Values estimated by a neural network for possibly hypothetical materials (not simulated directly):

ML-r2SCAN run on ScCa2SbO6 [R-3] finished: volume per atom = 12.4 Å3/atom
ML-r2SCAN run on Pd5NiSc2 [Pbam] finished: volume per atom = 15.2 Å3/atom
ML-r2SCAN run on Zn6NiPd2Pb9 [P63/mmc] finished: volume per atom = 22.8 Å3/atom
ML-r²SCAN+U+rVV10 run on W2Ni2Lu2O11 [I41/amd] finished: volume per atom = 11.9 Å3/atom
ML-r2SCAN run on Hf3AsN2 [P63/mmc] finished: volume per atom = 13.9 Å3/atom
ML-r²SCANh run on Si3Ge3B2As10 [Fddd] finished: volume per atom = 21.8 Å3/atom
ML-r²SCAN+rVV10 run on UAgOs2Se4Br30 [C2/m] finished: volume per atom = 31.1 Å3/atom
ML-r2SCAN run on Al2Ni6Gd3 [Im-3m] finished: volume per atom = 16.2 Å3/atom
ML-r2SCAN run on Er2Ir2Se7 [Fd-3m] finished: volume per atom = 21.9 Å3/atom
ML-r2SCAN run on Sn16Ni47As [I4/mmm] finished: volume per atom = 12.6 Å3/atom
ML-r2SCAN run on PtMn2Sb6 [P-31m] finished: volume per atom = 24.0 Å3/atom
ML-r2SCAN run on Ge2As2S7 [P-1] finished: volume per atom = 26.6 Å3/atom
ML-r2SCAN run on HoNaF4 [Pnma] finished: volume per atom = 12.3 Å3/atom
ML-r2SCAN run on InGa5O6H6Cl12 [P63/m] finished: volume per atom = 19.0 Å3/atom
ML-r2SCAN run on IrCuS3 [P-1] finished: volume per atom = 17.0 Å3/atom
ML-r2SCAN run on Pd15Fe2Zn4Nb9 [Amm2] finished: volume per atom = 15.2 Å3/atom
ML-HSE06 run on W2Zn5SrS12 [R3] finished: volume per atom = 24.4 Å3/atom
ML-r2SCAN run on TaHf2N [R-3m] finished: volume per atom = 16.1 Å3/atom
ML-r²SCAN+rVV10 run on Al3CuHf4 [Pmm2] finished: volume per atom = 18.3 Å3/atom
ML-r2SCAN run on V3Sn2Sr3N14 [P-62m] finished: volume per atom = 14.0 Å3/atom
ML-r2SCAN run on ordered Cd0.5Zn0.5O [P21] finished: volume per atom = 13.4 Å3/atom
ML-r2SCAN run on Ga3Cu2NiTi2Sc [Amm2] finished: volume per atom = 14.8 Å3/atom
ML-r2SCAN run on Cu3Fe12CdAl39 [Cmmm] finished: volume per atom = 14.4 Å3/atom
ML-HSE06 run on TaPdO4 [Fm-3m] finished: volume per atom = 12.2 Å3/atom